Output of a DFT surrogate for materials that may not exist

| compound | symmetry | case | functional | result |
|---|---|---|---|---|
| Ru4Be3Si | P4/mmm, No. 123 | - | ML-r²SCAN | Im ε_inter at ħω = 2 eV 3.93 |
| Al2RuVO6 | P6_3/mmc, No. 194 | - | ML-r2SCAN+U | N(EF) 0.166 per eV per atom |
| Ta2FePdSn2 | I-42d | at 300 K | ML-r²SCAN | thermal-conductivity-weighted median phonon group velocity 2.48 km/s |
| Nb2Zn9Au | P4/mmm, No. 123 | - | ML-r²SCAN | Im ε_inter at ħω = 2 eV 19.0 |
| ordered ScNaSe0.5S1.5 | Cm, No. 8 | - | ML-r2SCAN + SOC | r2SCAN band gap with spin-orbit coupling 1.70 eV |
| BaB2O4 | Pbcn, No. 60 | (0 0 1)-oriented surface, from the bulk band edges | ML-HSE06 | conduction band minimum below the vacuum level 0.20 eV |
| NaYF4 | P4/mmm, No. 123 | - | ML-r2SCAN shifted to the HSE06 gap | RI at 589 nm (along c) 1.47 |
| Zr2Ir3Ga | P6_3/mmc, No. 194 | - | ML-r²SCAN | reflectivity at 550 nm 55.4 % |
| Sr2Pt3Sn4Ge | P-4m2, No. 115 | - | ML-r²SCAN | Im ε_inter at ħω = 1.25 eV 27.4 |
| PrYS2 | P4/mmm, No. 123 | - | ML-r²SCAN | energy of the lowest plasmon mode 3.4 eV |
| Ni2MnSn | Fm-3m | - | ML-r²SCAN | width of the largest phonon bandgap 6 cm-1 |
| Mg8SnCu7F32 | Cmmm, No. 65 | - | ML-HSE06 | volumetric mass density 4.12 g/cm3 |
| KAgSn2GeI10 | P1, No. 1 | - | ML-r2SCAN+rVV10 | mdh* 1.74 mₑ |
| AgInBi6 | R3m, No. 160 | - | ML-r2SCAN+rVV10 | atomisation energy per atom 2.51 eV per atom |
| Rh2V4O9 | P-3c1 | at 300 K | ML-r2SCAN+U | median phonon scattering time for heat-carrying modes 13.2 ps |
| Zr3AgAu3 | Imm2, No. 44 | - | ML-r²SCAN | product of resistivity and mean free path 19.0 ×10⁻¹⁶ Ω m² |